ML estimates

Within ML-r2SCAN+rVV10, Bi3LaO6 [C2, no. 5] is found to have an effective mass of a hole (m*h) of 2.7 m_0.
Within ML-r2SCAN+rVV10, Mn2SrBaTe4 [P2/m, no. 10] (T = 300 K) is found to have an isotopically pure lattice thermal conductivity of 1.1 W/(m·K).
Ba3Ga3Fe3Sn3Pd16 [P-3m1] was studied in ML-r²SCAN, where its E_form equals -0.5 eV per atom.
glassy TeYLaOxNy (Te:Y:La = 60:27:13, O:N = 86:14) was studied in ML-r²SCAN (remark: a learned potential made the glass), where its energy of formation equals -2.1 eV per atom.
The Al(Si) defect in ZnAuAgSiTe4 [I-4, no. 82] was studied in ML-HSE (remark: further charges may be stable), where its ε(0/-1) − Ev equals 0.0 eV.
Y13Hf3Ge12B12 [I4] was studied in ML-r²SCAN, where its rigidity modulus equals 83 GPa.
Within ML-r2SCAN+U, with PBEsol+U's ε∞, BRh3O6 [R3, no. 146] is found to have a static relative permittivity of 15.
Within ML-r2SCAN+rVV10, cubic CdTe(110) on rhombohedral InSe(0001) (remark: this method failed a lab check) is found to have a work of separation W_sep of 0.2 J/m^2.